Estimates from a network trained on simulations:

ML-r2SCAN+rVV10 with HSE06 band edges run on C2 BaTi2O5(001) on P-3m1 Ba3MgNb2O9(11-20) finished: VBO (BaTi2O5 relative to Ba3MgNb2O9) = 0.74 eV
ML-r2SCAN+rVV10 with HSE06 band edges run on Fm-3m SrF2(110) on Pbcm CaNb2O4(100) finished: VBO (SrF2 relative to CaNb2O4) = -6.31 eV
ML-r2SCAN+rVV10 with HSE06 band edges run on α-Bi2Ti4O11(201) covered by monoclinic LuNbO4(110) finished: VBO (LuNbO4 relative to Bi2Ti4O11) = -0.13 eV
ML-r2SCAN+rVV10 with HSE06 band edges run on zircon-type ZrSiO4(110) covered by cubic LiCl(100) finished: VBO (LiCl relative to ZrSiO4) = 1.11 eV
ML-r2SCAN+rVV10 with HSE06 band edges run on rhombohedral KDyS2(10-14) covered by chalcopyrite MgGeP2(110) (remark: 4f levels left out) finished: VBO (MgGeP2 relative to KDyS2) = 0.98 eV
ML-r2SCAN+rVV10 with HSE06 band edges run on hexagonal WS2(0001) covered by loellingite FeAs2(010) finished: VBO (FeAs2 relative to WS2) = -0.47 eV
ML-r2SCAN+rVV10 with HSE06 band edges run on orthorhombic Bi2TeO6(010) covered by cubic BaF2(111) finished: VBO (BaF2 relative to Bi2TeO6) = -2.42 eV
ML-r2SCAN+rVV10 with HSE06 band edges run on P-43m Cu3NbS4(110) on R-3m CdCl2(0001) finished: VBO (Cu3NbS4 relative to CdCl2) = 3.76 eV
ML-r2SCAN+rVV10 with HSE06 band edges run on tetragonal CuInS2(110) covered by cubic CaO(100), lattice match 2 finished: VBO (CaO relative to CuInS2) = -1.50 eV
ML-r2SCAN+rVV10 with HSE06 band edges run on R-3m NiCl2(0001) on P-3m1 CaCd2Sb2(01-11), fit 2 finished: VBO (NiCl2 relative to CaCd2Sb2) = -3.34 eV
ML-r2SCAN+rVV10 with HSE06 band edges run on tetragonal SnO2(110) covered by rhombohedral LaAlO3(01-12) finished: VBO (LaAlO3 relative to SnO2) = 1.01 eV
ML-r2SCAN+rVV10 with HSE06 band edges run on low-temperature CrI3(0001) covered by tetragonal Sr3Ti2O7(001) finished: VBO (Sr3Ti2O7 relative to CrI3) = 0.43 eV
ML-r2SCAN+rVV10 with HSE06 band edges run on tetragonal AgGaS2(101) covered by orthorhombic BaZnOS(110) finished: VBO (BaZnOS relative to AgGaS2) = 0.11 eV
ML-r2SCAN+rVV10 with HSE06 band edges run on cubic Si(111) covered by perovskite KTaO3(100), lattice match 2 finished: VBO (KTaO3 relative to Si) = -3.08 eV
ML-r2SCAN+rVV10 with HSE06 band edges run on Cmcm Gd3NbO7(100) on Fd-3m Si(110) (remark: 4f levels left out) finished: VBO (Gd3NbO7 relative to Si) = -3.47 eV
ML-r2SCAN+rVV10 with HSE06 band edges run on orthorhombic Sb2Se3(100) covered by wurtzite-stannite Cu2MgSiS4(110) finished: VBO (Cu2MgSiS4 relative to Sb2Se3) = 0.21 eV
ML-r2SCAN+rVV10 with HSE06 band edges run on β-Li3Sb(100) covered by orthorhombic Sr2SnS4(010) finished: VBO (Sr2SnS4 relative to Li3Sb) = -2.99 eV
ML-r2SCAN+rVV10 with HSE06 band edges run on rhombohedral NaErS2(10-14) covered by tetragonal ZnGeP2(100) (remark: 4f levels left out) finished: VBO (ZnGeP2 relative to NaErS2) = 1.32 eV
ML-r2SCAN+rVV10 with HSE06 band edges run on cubic GaAs(111)B covered by monoclinic NdNbO4(22-1) (remark: 4f levels left out) finished: VBO (NdNbO4 relative to GaAs) = -3.67 eV
ML-r2SCAN+rVV10 with HSE06 band edges run on P212121 KAs(001) on P42/mnm SnO2(110), fit 3 finished: VBO (KAs relative to SnO2) = 3.32 eV
ML-r2SCAN+rVV10 with HSE06 band edges run on cubic InAs(110) covered by orthorhombic SrN6(011) finished: VBO (SrN6 relative to InAs) = -2.33 eV
ML-r2SCAN+rVV10 with HSE06 band edges run on hexagonal TlInS2(0001) covered by rhombohedral MoS2(0001) finished: VBO (MoS2 relative to TlInS2) = -0.98 eV
ML-r2SCAN+rVV10 with HSE06 band edges run on cuprite Cu2O(110) covered by cubic GeTe(100) finished: VBO (GeTe relative to Cu2O) = 0.83 eV
ML-r2SCAN+rVV10 with HSE06 band edges run on orthorhombic InGaN2(110) [wurtzite (10-10)] covered by cubic SrO(100), lattice match 3 finished: VBO (SrO relative to InGaN2) = -1.24 eV
ML-r2SCAN+rVV10 with HSE06 band edges run on wurtzite-stannite Cu2HgSiS4(010) covered by monoclinic VS4(11-1) finished: VBO (VS4 relative to Cu2HgSiS4) = 0.14 eV
ML-r2SCAN+rVV10 with HSE06 band edges run on tetragonal CuInS2(101) covered by cubic CaS(100) finished: VBO (CaS relative to CuInS2) = -0.69 eV
ML-r2SCAN+rVV10 with HSE06 band edges run on rhombohedral SrNiF6(11-20) covered by orthorhombic InS(010) finished: VBO (InS relative to SrNiF6) = 3.08 eV
ML-r2SCAN+rVV10 with HSE06 band edges run on Fm-3m NaBr(100) on P-3m1 BaMg2Bi2(0001) finished: VBO (NaBr relative to BaMg2Bi2) = -4.10 eV
ML-r2SCAN+rVV10 with HSE06 band edges run on Fm-3m SrF2(111) on I-42d CuGaSe2(110), fit 3 finished: VBO (SrF2 relative to CuGaSe2) = -5.06 eV
ML-r2SCAN+rVV10 with HSE06 band edges run on P-4m2 InGaAs2(112) [zincblende (110)] on P4/nmm BaZrN2(001) finished: VBO (InGaAs2 relative to BaZrN2) = -0.38 eV
ML-r2SCAN+rVV10 with HSE06 band edges run on orthorhombic Sr2Ta2O7(010) covered by orthorhombic BaZnF4(010) finished: VBO (BaZnF4 relative to Sr2Ta2O7) = -1.72 eV
ML-r2SCAN+rVV10 with HSE06 band edges run on chalcopyrite AgAlTe2(101) covered by chalcopyrite AgInTe2(001) finished: VBO (AgInTe2 relative to AgAlTe2) = 0.31 eV